Estimated by a model fitted to DFT

Task: estimate the ML-predicted HSE06 result for Hf on In's site next to La on In's site in InGaZnO4 (space group P2/m) (an ordered alloy).
Answer: binding energy evaluated at the valence band's top 0.02 eV

Q: What does estimated HSE06 give for the O_N substitutional defect paired with Re substituting for Al at nearest-neighbour distance in wurtzite AlN (space group P63mc) (remark: shallow levels aren't counted)?
A: The +3/+2 level, VBM-referenced is 1.21 eV.

Task: estimate the ML-predicted HSE06 result for a niobium atom occupying a zirconium site next to tin in place of one zirconium atom in monoclinic ZrO2.
Answer: stabilization energy of the pair in Nb_Zr(0) + Sn_Zr(-2) → Nb_Zr–Sn_Zr(-2) 0.13 eV

Task: estimate the ML-HSE06 result for substitutional C on the P sublattice diffusing with a P vacancy with charge -2 in InP (zinc-blende).
Answer: kinetic barrier to long-range diffusion 2.22 eV